| formula | symmetry | case | method | remark | result |
|---|---|---|---|---|---|
| LaGaBi3B3O12 | P1, No. 1 | - | ML-hybrid DFT (HSE06) | - | predicted bandgap energy 4.35 eV |
| CaCd2As2(0001) [P-3m1]/iridium(100) [Fm-3m] interface | - | - | ML-r²SCAN+rVV10 | this method failed a lab check | ideal work of separation 2.60 J m-2 |
| tantalum disilicide deposited on diamond(001) | - | - | ML-r²SCAN with HSE06 band edges | this method failed a lab check | n-type Schottky barrier height 4.23 eV |
| Mg2Fe5AlB2 | P4/mbm, No. 127 | - | ML-DFT (r2SCAN) | - | bulk modulus K 125 GPa |
| Ba3Ir2Zn | P21/c | (010) surface | ML-DFT (r2SCAN) | - | workfunction 2.27 eV |
| Ca6P3Pd7 | R-3m, No. 166 | - | ML-DFT (r2SCAN) | - | formation enthalpy -0.95 eV per atom |
| Sc6ON2 (0001) | P-3m1, No. 164 | - | ML-DFT (r2SCAN) | - | workfunction 4.14 eV |
| amorphous Hf47Ta30Al12Si11 oxynitride with 11% N | - | - | ML-r²SCAN+rVV10 | a learned potential made the glass | density (d) 7.82 g cm⁻³ |